Estimates for ideal, clean interfaces

When P63/mmc Ti2GaC(0001) on P42/nmc ZrO2(101) is calculated with surrogate r2SCAN+rVV10 (remark: this method failed a lab check: work of separation), the work of separation (WoS) is 2.56 J m-2.

When trigonal La₂O₃(01-11) on BeTe(111)A is calculated with surrogate r2SCAN+rVV10, the work of separation (WoS) is 1.22 J m-2.

We ran surrogate r2SCAN+rVV10 on YNi₂(100) on Ba₂OTe(001) (remark: this method failed a lab check: work of separation) and found that its work of separation (WoS) is 1.14 J m-2.

We ran surrogate r2SCAN+rVV10 on ErMg(100) on In(101) and found that its work of separation (WoS) is 2.31 J m-2.

When Ac(100) on SrO(100) is calculated with surrogate r2SCAN+rVV10 (remark: this method failed a lab check: work of separation), the work of separation (WoS) is 0.75 J m-2.

When Fm-3m Rb2O(100) on Immm Li2PdO2(001) is calculated with surrogate r2SCAN+rVV10, the work of separation (WoS) is 0.36 J m-2.

When TaRuSb(110) on MnS(100) is calculated with surrogate r2SCAN+rVV10, the work of separation (WoS) is 1.65 J m-2.

We ran surrogate r2SCAN+rVV10 on GeS(001) on trigonal SiO₂(10-10) and found that its work of separation (WoS) is 1.61 J m-2.

When P-3m1 Co2AlSi2(0001) on P-6m2 LiPd(0001) is calculated with surrogate r2SCAN+rVV10, the work of separation (WoS) is 3.1 J m-2.

We ran surrogate r2SCAN+rVV10 on SrTl(100) on CaMgC₂O₆(10-14) (remark: this method failed a lab check: work of separation) and found that its work of separation (WoS) is 0.64 J m-2.

We ran surrogate r2SCAN+rVV10 on V₃Sn(111) on Zr₅Te₆(10-10) and found that its work of separation (WoS) is 2.53 J m-2.

When Pm-3m Ni3Si(110) on R-3m CuInO2(11-20) is calculated with surrogate r2SCAN+rVV10 (remark: this method failed a lab check: work of separation), the work of separation (WoS) is 2.62 J m-2.